ML-r2SCAN gives LaY<sub>2</sub>H<sub>6</sub> (10-10) [P-62m] a surface energy γ of 0.9 J/m2. ML-r2SCAN gives Fr<sub>2</sub>LiTaO<sub>4</sub> (210) [P4/mmm] a surface energy γ of 0.3 J/m2.